# Surrogate-model predictions for materials that may not exist

InGaSn2 [P4/mmm] by ML-DFT (r2SCAN) => ΔH_f 0.18 eV atom⁻¹